A fitted model's guesses for possibly hypothetical materials (not simulated directly).

Li$_{12}$Mg$_9$Mn$_8$Ge$_5$Ir$_6$ in R3 / ML-DFT (r2SCAN) / G-modulus: 49.1 GPa
Fr$_6$SiP$_2$O$_{10}$ in P$\bar{3}$m1 / ML-DFT (r2SCAN) / G-modulus: 11.8 GPa
Zr$_3$Os$_3$Si$_2$B in I$\bar{4}$m2 / ML-DFT (r2SCAN) / G-modulus: 120 GPa
HoMn$_4$Al$_8$ in I4/mmm / ML-DFT (r2SCAN) / G-modulus: 85 GPa
Cd$_3$Ga$_2$O$_6$ in R3 / ML-r2SCAN+rVV10 / G-modulus: 19.5 GPa
C$_9$H$_9$ClCuN$_5$ in P$\bar{1}$ / ML-r2SCAN+rVV10 / G-modulus: 6.7 GPa
CoNiZnAl in P4mm / ML-DFT (PBEsol) / G-modulus: 93 GPa
VSn$_8$Te$_7$S$_3$ in Cmmm / ML-r2SCAN+rVV10 / G-modulus: 26.0 GPa
Cs$_2$Au in P4$_2$/mnm / ML-DFT (r2SCAN) / G-modulus: 3.61 GPa
Y$_3$Sc$_8$Al$_3$Ga$_2$O$_5$ in C2/m / ML-DFT (r2SCAN) / G-modulus: 69 GPa
U3Tc2PdV3 in P-3m1 / ML-DFT (r2SCAN) / G-modulus: 47.8 GPa
Sc$_4$GeAs$_3$ in Pm$\bar{3}$m / ML-r2SCAN+rVV10 / G-modulus: 48.6 GPa
V$_{16}$BiSb$_{15}$O$_{48}$ in P$\bar{1}$ / ML-r2SCAN+U / G-modulus: 44.2 GPa
Pd2SnBi in Pmmn / ML-r2SCAN+rVV10 / G-modulus: 29.9 GPa
YTl in Pm$\bar{3}$m / ML-DFT (r2SCAN) / G-modulus: 19.6 GPa
Zn$_2$Ti$_5$(PO$_4$)$_6$ in P$\bar{1}$ / ML-r2SCAN+rVV10 / G-modulus: 51 GPa